# Learned estimates of DFT results for real and hypothetical materials (not first-principles results)

Within ML-r²SCAN, AlNb₃O₆ (aluminum niobium oxide) (P3m1) is found to have a predicted band gap of 0.88 eV.
intermetallic Ba₂Pd₆Pt₉Au₉ (P3m1) was studied in ML-r²SCAN, where its predicted band gap equals 0.00 eV.
Ba2AlSb2 (Ibam) was studied in ML-r²SCAN, where its predicted band gap equals 0.00 eV.
Within ML-r²SCAN, BaNiCuSi (barium nickel copper silicide) (P3̄m1) is found to have a predicted band gap of 0.00 eV.
Mg4Mn3SnC3O17 (P21) was studied in ML-r2SCAN+U, where its predicted band gap equals 0.92 eV.
Within ML-r2SCAN+rVV10, Sc₅Sb₄Se (P6̄2m) is found to have a predicted band gap of 0.00 eV.
Within ML-r2SCAN+rVV10, EuSrPCl (Cmmm) is found to have a predicted band gap of 0.00 eV.
Within ML-r2SCAN+rVV10, Cs₃Sr₂PaTe₆ (cesium strontium protactinium telluride) (C2/m) is found to have a predicted band gap of 1.52 eV.